Rb6Co2O7 (P21/c, No. 14); ML-r2SCAN+U shifted to the HSE06 gap; absorption coefficient at 589 nm from direct transitions: 0.0 per μm
Ba5Sn5Te6Se6S2 (C2/m); ML-r2SCAN+rVV10 shifted to the HSE06 gap; absorption coefficient at 589 nm from direct transitions: 9.8 per μm
LiCu5Br6 (P3m1, No. 156); ML-r2SCAN+rVV10 shifted to the HSE06 gap; absorption coefficient at 589 nm from direct transitions: 0.0 per μm
RbGeON (Pca21, No. 29); ML-r2SCAN shifted to the HSE06 gap; absorption coefficient at 589 nm from direct transitions: 0.0 per μm
ordered Ba0.5Sr0.5Te (R-3m, No. 166); ML-r2SCAN+rVV10 shifted to the HSE06 gap; absorption coefficient at 589 nm from direct transitions: 0.0 per μm
CaRuF6 (P-31c); ML-r2SCAN shifted to the HSE06 gap; absorption coefficient at 589 nm from direct transitions: 0.0 per μm
C20H14CdO10 (P-1); ML-r2SCAN+rVV10 shifted to the HSE06 gap; absorption coefficient at 589 nm from direct transitions: 0.0 per μm
BaCo2Cl4F2 (P-31m, No. 162); ML-r2SCAN+U shifted to the HSE06 gap; absorption coefficient at 589 nm from direct transitions: 0.0 per μm
Tl2BeF4 (P21/m); ML-r2SCAN shifted to the HSE06 gap + SOC; absorption coefficient at 589 nm from direct transitions: 0.0 per μm
LuMn2AuN2O2 (P3); ML-r2SCAN shifted to the HSE06 gap; absorption coefficient at 589 nm from direct transitions: 12.2 per μm
Tl2AgF8 (C2/m, No. 12); ML-r2SCAN shifted to the HSE06 gap; absorption coefficient at 589 nm from direct transitions: 0.0 per μm
TcHgB2Br10 (C2/m, No. 12); ML-r2SCAN+rVV10 shifted to the HSE06 gap; absorption coefficient at 589 nm from direct transitions: 0.1 per μm
Sr2AlSiBO7 (P21, No. 4); ML-r2SCAN shifted to the HSE06 gap; absorption coefficient at 589 nm from direct transitions: 0.0 per μm
PdMnF6 (P-31c, No. 163); ML-r2SCAN shifted to the HSE06 gap; absorption coefficient at 589 nm from direct transitions: 15.3 per μm
TmCu3I3Cl3 (P-1, No. 2); ML-r2SCAN shifted to the HSE06 gap; absorption coefficient at 589 nm from direct transitions: 0.0 per μm
Bi8Ge5SiO24 (I-4, No. 82); ML-r2SCAN shifted to the HSE06 gap; absorption coefficient at 589 nm from direct transitions: 0.0 per μm
Yb2Lu2Sn3O9F6 (P1, No. 1); ML-r2SCAN shifted to the HSE06 gap; absorption coefficient at 589 nm from direct transitions: 0.0 per μm
CFeO2Br (Cmcm, No. 63); ML-r2SCAN shifted to the HSE06 gap; absorption coefficient at 589 nm from direct transitions: 0.0 per μm
Ba2La2NbAs5 (Pnma, No. 62); ML-r2SCAN shifted to the HSE06 gap; absorption coefficient at 589 nm from direct transitions: 32.5 per μm
Tl2Cd(CO3)2 (R-3m, No. 166); ML-r2SCAN+rVV10 shifted to the HSE06 gap; absorption coefficient at 589 nm from direct transitions: 0.0 per μm
BeTiN2 (P-4m2, No. 115); ML-r2SCAN+rVV10 shifted to the HSE06 gap; absorption coefficient at 589 nm from direct transitions: 0.0 per μm
KNa(BH4)2 (R-3m); ML-r2SCAN shifted to the HSE06 gap; absorption coefficient at 589 nm from direct transitions: 0.0 per μm
C7H14ClP10O6Sm (P-1, No. 2); ML-r2SCAN+rVV10 shifted to the HSE06 gap; absorption coefficient at 589 nm from direct transitions: 0.0 per μm
ZnCoSnF6 (P312, No. 149); ML-r2SCAN shifted to the HSE06 gap; absorption coefficient at 589 nm from direct transitions: 0.0 per μm
SnCoF6 (P-31c, No. 163); ML-r2SCAN shifted to the HSE06 gap; absorption coefficient at 589 nm from direct transitions: 0.0 per μm
SrCaZnF12 (P4/mmm, No. 123); ML-r2SCAN+rVV10 shifted to the HSE06 gap; absorption coefficient at 589 nm from direct transitions: 0.0 per μm
Sr3HfV2Ag2O11 (P-1, No. 2); ML-r2SCAN shifted to the HSE06 gap; absorption coefficient at 589 nm from direct transitions: 0.0 per μm
Ba3RaLiAsP2 (P21, No. 4); ML-r2SCAN+rVV10 shifted to the HSE06 gap; absorption coefficient at 589 nm from direct transitions: 10.3 per μm
Li2YSbSe4 (Imma, No. 74); ML-r2SCAN shifted to the HSE06 gap; absorption coefficient at 589 nm from direct transitions: 0.1 per μm
SrAsBr5 (P21/c, No. 14); ML-r2SCAN shifted to the HSE06 gap; absorption coefficient at 589 nm from direct transitions: 0.0 per μm
Ni(BrO3)2 (Pa-3, No. 205); ML-r2SCAN+U shifted to the HSE06 gap; absorption coefficient at 589 nm from direct transitions: 0.0 per μm
WNCl3 (P-1, No. 2); ML-r2SCAN+rVV10 shifted to the HSE06 gap; absorption coefficient at 589 nm from direct transitions: 0.0 per μm